monoclinic PbGd8O13(10-1) [#12], from the bulk band edges; ML-r2SCAN+rVV10; ionisation energy: 4.81 eV
hexagonal Ca2Ag4Pd3Au9 [#191]; ML-r2SCAN meta-GGA; enthalpy of formation: -0.32 eV per atom
triclinic GeIF3 [#2]; ML-r2SCAN+rVV10; mh*: 2.62 m₀
LaGdAl4 [F-43m], (311) surface; ML-r2SCAN meta-GGA; surface energy σ: 1.23 J/m²
tetragonal AgAuBeSiTe4 [#82], Te monovacancy, at the chemical potential limit most favorable to the defect; ML-r2SCAN+rVV10 with HSE06 band edges (remark: further charges may be stable); defect formation energy at mid-gap: 1.73 eV
MgHfN2 [I-42d]; ML-HSE06 hybrid DFT; electronic contribution to the dielectric constant: 4.99
tetragonal Cr2FeIrN(113) [#123]; ML-r2SCAN meta-GGA; surface energy σ: 2.16 J/m²
TiIr on β-Ga2O3(100); ML-r2SCAN with HSE06 band edges (remark: this method failed a lab check); n-SBH: 0.25 eV
a-Ta–La–Si–O (18.6 at.% Ta, 7.6 at.% La, 5.4 at.% Si and 68.5 at.% O); ML-r2SCAN+rVV10 (remark: a learned potential made the glass); density (d): 6.63 g/cm3
rhombohedral GdLuO3 [#148], absolute temperature 300 K; ML-r2SCAN meta-GGA; lattice thermal conductivity without isotope scattering: 9.5 W/(m K)
amorphous LaNbAs alloy (atomic ratio La:Nb:As = 44:24:32); ML-r2SCAN+rVV10 (remark: a learned potential made the glass); density (d): 6.54 g/cm3
film of B1 HoAs (100) on cubic AlP (110); ML-r2SCAN+rVV10 (remark: this method failed a lab check); interfacial work of separation: 0.68 J/m²
monoclinic Y4C7 [#14], N at the C position; ML-HSE06 hybrid DFT (remark: further charges may be stable); trap level Et − Ev (+/0): 0.78 eV
orthorhombic Na2V3O5(PO4)2 [#56]; ML-r2SCAN+U; enthalpy of formation: -2.47 eV per atom
AlGaSb2 (001) with a Co overlayer; ML-r2SCAN meta-GGA; specific interfacial energy: 1.56 J/m²
cadmium in aluminum at 550 K; ML-r2SCAN meta-GGA; Gibbs free energy of grain boundary segregation: -0.38 eV
cubic Ca2Yb3Cr3CoO4 [#227]; ML-r2SCAN meta-GGA; predicted Eg: 0.00 eV
film of cubic ZnS (110) on orthorhombic CsO (011); ML-r2SCAN+rVV10 (remark: this method failed a lab check); interfacial work of separation: 0.24 J/m²
tetragonal Na2MgGeO4 [#82], Co in an interstitial position, at the chemical potential limit most favorable to the defect; ML-r2SCAN with HSE06 band edges (remark: further charges may be stable); defect formation energy at mid-gap: 1.91 eV
tetragonal Ag2BeGeS4 [#82], Al at the Ge position; ML-r2SCAN with HSE06 band edges (remark: further charges may be stable); acceptor ionization energy (0/-): 0.20 eV
KNbO3/Sr0.5Ca0.5Zr0.25Sn0.75O3 heterostructure, strained to CaHfO3 (001); an ML model of a dielectric-dependent hybrid + SOC (remark: this method failed a lab check); conduction band offset (Sr0.5Ca0.5Zr0.25Sn0.75O3 relative to KNbO3): 1.98 eV
cubic TaN (100)/monoclinic BiVO4 (010); ML-r2SCAN+rVV10 with HSE06 band edges (remark: this method failed a lab check); n-SBH: 0.27 eV
monoclinic Au3SnP7 [#11], Si at the P position; ML-HSE06 hybrid DFT (remark: further charges may be stable); acceptor ionization energy (0/-): 0.00 eV
Mg2Zr5ReN8 [Immm], (110) surface; an ML model of the study of adsorption in HSE06 (starting from r2SCAN's structures); fluorine adsorption energy calculated with the HSE06 hybrid functional: -1.80 eV